# Machine-learning estimates for possibly hypothetical materials (not calculations)

When AgCdInSe3 (110) (I-42d, tetragonal) is calculated with ML-r2SCAN+rVV10, the ionization energy is 5.9 eV.
When tellurium on the magnesium site (TeMg) in Mg3BeTe4 (P-43m, cubic) (defect formation energy minimized over growth conditions) is calculated with ML-r2SCAN+rVV10 with HSE06 band edges (remark: further charges may be stable), the defect formation enthalpy with the Fermi energy at midgap is 1.5 eV.
We ran ML-DFT-r2SCAN on CsAg2BiS3 (100) (P2_1/c, monoclinic) and found that its ionization energy is 4.0 eV.
When an orthorhombic Sb2S3 (100)/cubic MgAl2O4 (110) junction is calculated with ML-r2SCAN+rVV10 with HSE06 band edges, the valence band offset Ev(Sb2S3) − Ev(MgAl2O4) is 2.2 eV.
We ran ML-r2SCAN with HSE06's shift on amorphous TeO2/SiO2-doped ZnO (16 mol% TeO2 and 6 mol% SiO2) (remark: a learned potential made the glass; this method failed a lab check) and found that its estimated Tauc optical gap is 2.9 eV.
When amorphous Si0.6Al0.29Y0.11O1.49N0.2 is calculated with ML-DFT-r2SCAN (remark: a learned potential made the glass), the energy of formation is -2.8 eV atom⁻¹.
We ran ML-r2SCAN+rVV10 on Ba (110)/YF3 (010) (remark: this method failed a lab check) and found that its interface separation energy is 0.5 J m-2.
We ran ML-DFT-HSE06 on a chromium atom occupying an indium lattice site (CrIn) in Ag2In2Se3S (C2, monoclinic) (remark: further charges may be stable) and found that its (0/-1) level relative to the valence band maximum is 0.9 eV.
We ran ML-r2SCANh on Ba2Ti6O11N2 (Cm) and found that its high-frequency relative permittivity is 5.5.
When the 1L GaSe/CoSi2 (111) interface is calculated with ML-r2SCAN+rVV10 with HSE06 band edges (remark: this method failed a lab check), the electron barrier height is 1.8 eV.
When a sulfur monovacancy (VS) in Cs2Co2TeS3 (C2, monoclinic) is calculated with ML-r2SCAN with HSE06 band edges (remark: further charges may be stable), the (0/-1) level relative to the valence band maximum is 1.3 eV.
When ZnGeSe2 (11-20) (P3m1, trigonal) (from the bulk band edges) is calculated with ML-DFT-r2SCAN, the ionization energy is 5.3 eV.
When aluminum on the beryllium site (AlBe) in BeAl2Se4 (I-4, tetragonal) (defect formation energy minimized over growth conditions) is calculated with ML-r2SCAN with HSE06 band edges (remark: further charges may be stable), the defect formation enthalpy with the Fermi energy at midgap is -0.2 eV.
We ran ML-r2SCAN with HSE06's shift on amorphous Si59N41 oxynitride with 15% N (remark: a learned potential made the glass; this method failed a lab check) and found that its estimated Tauc optical gap is 4.6 eV.
When AgPtSbS2 (Cmc2_1, orthorhombic) is calculated with ML-DFT-r2SCAN, the hole eff. mass is 0.5 mₑ.
We ran ML-DFT-r2SCAN on the (21-30) surface of Y5CoPb3 (P63/mcm) and found that its surface energy is 1.0 J m-2.
When a magnesium atom occupying a lithium lattice site (MgLi) in LiAlO2 (R-3m, rhombohedral) is calculated with ML-DFT-HSE06 (remark: further charges may be stable), the (+1/0) level relative to the valence band maximum is 7.6 eV.
When Re (0001)/WO3 (−101) is calculated with ML-r2SCAN+rVV10 with HSE06 band edges, the electron barrier height is 0.0 eV.
When the rhombohedral NaTlO2 (10-14)/orthorhombic MgTi2O5 (001) interface is calculated with ML-r2SCAN+rVV10 (remark: this method failed a lab check), the work of separation per unit area is 1.2 J m-2.
When monolayer MoSe2 on ZrTe2 is calculated with ML-r2SCAN+rVV10 with HSE06 band edges (remark: this method failed a lab check), the electron barrier height is 1.2 eV.
When In(101) on GeO2(110) (rutile structure) is calculated with ML-r2SCAN+rVV10 (remark: this method failed a lab check), the interface separation energy is 1.0 J m-2.
We ran ML-r2SCAN+rVV10 on Sn2LaCu3O7 (P4/mmm, tetragonal) and found that its ΔEf is -1.7 eV atom⁻¹.
We ran ML-r2SCAN on a learned potential's paths on Ni migration by the interstitial mechanism in FeNi3 (Pm-3m) (path: the easiest) and found that its migration barrier Em is 0.3 eV.
We ran ML-DFT-r2SCAN on Zr17Ti3CoWN23 (Pc, monoclinic) and found that its ΔEf is -1.8 eV atom⁻¹.